Machine-learning estimates, not calculations

According to ML-estimated HSE06, a carbon self-interstitial paired with chromium in an interstitial position (Cᵢ–Crᵢ) in 4H-silicon carbide has a pair binding energy (Cᵢ⁻ + Crᵢ⁰ → (Cᵢ-Crᵢ)⁻, isolated defects minus complex) of 2.86 eV.